Estimates, from a fitted model

Columns: ML-estimated highest phonon frequency [THz]; ML-estimated Debye temperature [kelvin]; ML-estimated total thermal conductivity [W/m·K]; ML-estimated linear thermal expansion coefficient [×10⁻⁶ K⁻¹]; ML-estimated average volume per atom [Å³]
Ge3Nd4O12: 24.3, 410, 2.5, 9, 13.60
Pd3Se8Ta2: 8.78, 177, 2.5, 13, 22.1
Co0.85Fe0.15Cl2: 10.6, 215, 2.0, 20, 21.4
I3O12Pr: 26.8, 280, 2.0, 20, 15.19
Br9K3Nb2: 8.24, 142, 0.67, 33, 31.1
LaMnS3: 10.7, 302, 1.2, 15, 21.1
LuO3: 29.5, 358, 3.2, 13, 11.53
Ga3Gd2Te2Tl: 6.18, 194, 10, 14, 25.2
Rb2Se0.99S0.01F6: 17.3, 189, 0.80, 40, 17.69
AsCeFeSe: 7.94, 254, 2.8, 14, 21.2
PbOsF6: 18.9, 203, 1.2, 18, 14.43
Li3TiS4: 14.6, 318, 2.8, 19, 20.0
Ca2CuO6Te: 22.5, 458, 3.1, 10, 11.79
BrF6NaZn: 17.7, 251, 1.0, 31, 14.57
Er4Ga3O12Y: 21.7, 454, 3.9, 7.7, 13.01
NOV: 28.1, 542, 10, 9, 11.26